# Output of a DFT surrogate

ML-r2SCAN run on amorphous SiO2/HfO2 interface modified by an oxide layer of 75 at.% Ti and 25 at.% La on a cation basis (remark: a learned potential made the glass; this method failed a lab check; the HfO2 is largely crystalline) finished: ΔVT = -0.219 V
ML-r2SCAN run on amorphous SiO2/HfO2 interface modified by an oxide layer of 75 at.% Be and 25 at.% Ho on a cation basis (remark: a learned potential made the glass; this method failed a lab check; the HfO2 is largely crystalline) finished: ΔVT = -0.066 V
ML-r2SCAN run on amorphous SiO2/HfO2 interface modified by an oxide layer of 75 at.% Ge and 25 at.% Sc on a cation basis (remark: a learned potential made the glass; this method failed a lab check; the HfO2 is largely crystalline) finished: ΔVT = -0.074 V
ML-r2SCAN run on amorphous SiO2/HfO2 interface modified by an oxide layer of 50 at.% Nb and 50 at.% Tb on a cation basis (remark: a learned potential made the glass; this method failed a lab check; the HfO2 is largely crystalline) finished: ΔVT = -0.189 V
ML-r2SCAN run on amorphous SiO2/HfO2 interface modified by an oxide layer of 75 at.% Zr and 25 at.% Bi on a cation basis (remark: a learned potential made the glass; this method failed a lab check; the HfO2 is largely crystalline) finished: ΔVT = -0.282 V
ML-r2SCAN run on amorphous SiO2/HfO2 with an oxide layer of 75% Sc and 25% Ce (remark: a learned potential made the glass; this method failed a lab check; the HfO2 is largely crystalline) finished: ΔVT = -0.304 V
ML-r2SCAN run on (Ra,Tl)Ox-inserted amorphous SiO2/HfO2 at a cation dose of 3.6×10¹⁴ cm⁻² (50% Ra, 50% Tl) (remark: a learned potential made the glass; this method failed a lab check; the HfO2 is largely crystalline) finished: ΔVT = -1.298 V
ML-r2SCAN run on amorphous SiO2/HfO2 with an oxide layer of 75% Dy and 25% Sm (remark: a learned potential made the glass; this method failed a lab check; the HfO2 is largely crystalline) finished: ΔVT = -0.415 V
ML-r2SCAN run on (Al,Gd)Ox-inserted amorphous SiO2/HfO2 at a cation dose of 3.6×10¹⁴ cm⁻² (50% Al, 50% Gd) (remark: a learned potential made the glass; this method failed a lab check; the HfO2 is largely crystalline) finished: ΔVT = -0.207 V
ML-r2SCAN run on amorphous SiO2/HfO2 interface modified by an oxide layer of 75 at.% Nb and 25 at.% U on a cation basis (remark: a learned potential made the glass; this method failed a lab check; the HfO2 is largely crystalline) finished: ΔVT = -0.259 V
ML-r2SCAN run on amorphous SiO2/HfO2 with an oxide layer of 50% Ba and 50% Rb (remark: a learned potential made the glass; this method failed a lab check; the HfO2 is largely crystalline) finished: ΔVT = -1.798 V
ML-r2SCAN run on a-SiO2/NbO_x/a-HfO2 (3.6×10¹⁴ Nb atoms/cm² in the interlayer) (remark: a learned potential made the glass; this method failed a lab check; the HfO2 is largely crystalline) finished: ΔVT = -0.238 V
ML-r2SCAN run on amorphous SiO2/HfO2 interface modified by an oxide layer of 75 at.% Yb and 25 at.% Y on a cation basis (remark: a learned potential made the glass; this method failed a lab check; the HfO2 is largely crystalline) finished: ΔVT = -0.297 V
ML-r2SCAN run on amorphous SiO2/HfO2 interface modified by an oxide layer of 75 at.% Ge and 25 at.% C on a cation basis (remark: a learned potential made the glass; this method failed a lab check; the HfO2 is largely crystalline) finished: ΔVT = -0.186 V
ML-r2SCAN run on amorphous SiO2/HfO2 interface modified by an oxide layer of 75 at.% Cs and 25 at.% Na on a cation basis (remark: a learned potential made the glass; this method failed a lab check; the HfO2 is largely crystalline) finished: ΔVT = -2.174 V
ML-r2SCAN run on amorphous SiO2/HfO2 interface modified by an oxide layer of 75 at.% Sc and 25 at.% Ac on a cation basis (remark: a learned potential made the glass; this method failed a lab check; the HfO2 is largely crystalline) finished: ΔVT = -0.286 V